Formula; Symmetry; System; Method; Remark; Result
amorphous Mg-Si-O-N (cation ratio Mg:Si = 72:28, N/(N+O) = 0.24); -; -; ML-DFT (r2SCAN); a learned potential made the glass; form. energy -2.40 eV atom⁻¹
orthorhombic PAuSn2; No. 63; (001) surface; ML-DFT (r2SCAN); -; workfunction 4.39 eV
RbCu5Ta3O13; Pn-3m; -; ML-r2SCAN+U; -; bulk modulus 200 GPa
Cd3Ti on top of a-SiO2; -; -; ML-DFT (r2SCAN); "a learned potential made the glass; this method failed a lab check"; effective work function (EWF) 3.72 eV
hexagonal AlPa6AsC4; No. 194; (0001) surface; ML-DFT (r2SCAN); -; surface energy σ 1.46 J m⁻²
monoclinic Ni8Au3Y3; No. 12; -; ML-DFT (r2SCAN); -; ΔE_f -0.39 eV atom⁻¹
amorphous Hf0.53Zr0.3P0.17Ox; -; -; ML-DFT (r2SCAN); a learned potential made the glass; low-frequency dielectric constant 16.4
Cc Cu2SiS3(010) on top of Pnnm PtO2(110); -; -; ML-r2SCAN+rVV10; this method failed a lab check; work of separation 2.05 J m⁻²
NbWSr4; Cm; -; ML-r2SCAN+rVV10; -; modulus of rigidity (G) 10.6 GPa
monoclinic C12H13CdClO6Se2; No. 4; -; ML-r2SCAN+rVV10; -; m_e* 5.2 m_0
monoclinic AgAlSe2O8; No. 12; -; ML-DFT (r2SCAN); -; hole eff. mass 5.5 m_0
Mg2ZnSeTe2; Cmc21; interstitial P; an ML model of the study of a defect (r2SCAN+rVV10, against HSE06's band edges); further charges may be stable; defect formation energy at mid-gap under the most favorable growth conditions 2.29 eV
aluminum in palladium at 600 K; -; -; ML-DFT (r2SCAN); -; Gibbs energy of GB segregation -0.17 eV
monoclinic Bi2(C4Br4)3·4H2O; No. 14; -; ML-r2SCAN+rVV10; -; hole eff. mass 4.3 m_0
Ba2GeAs2; C2/m; (100) surface; ML-DFT (r2SCAN); -; valence band maximum below the vacuum level 2.94 eV
triclinic PaCaSrSb3; No. 2; -; ML-DFT (r2SCAN); -; electronic dielectric constant 13.8
amorphous gallium lanthanum oxide (La/(Ga+La) = 0.34); -; -; ML-hybrid DFT (HSE06); a learned potential made the glass; predicted band gap (tail states included) 4.61 eV
Ru; P63/mmc; dilute Cu solute; ML-DFT (r2SCAN); -; dissolution energy from the elemental solute 0.90 eV
orthorhombic Pd2NiTe2; No. 72; (010) surface; ML-DFT (r2SCAN); -; r²SCAN adsorption energy of H 0.42 eV
MnPaO3F; Pm; -; ML-r2SCAN+U; -; m_e* 14.8 m_0
Fm-3m Pt(100) on I-42d AgInSe2(110); -; -; ML-r2SCAN+rVV10 with HSE06 band edges; this method failed a lab check; electron Schottky barrier -0.23 eV
Ag2Ta4O11; C2/c; (100) surface; ML-RPBE; -; E_ad of H using RPBE 0.40 eV
orthorhombic SnZrBa2Ge2O10; No. 33; -; ML-hybrid DFT (HSE06); -; ε_s 12.5
ZrCu5/AlN(0001); -; -; ML-r2SCAN with HSE06 band edges; this method failed a lab check; electron Schottky barrier 2.75 eV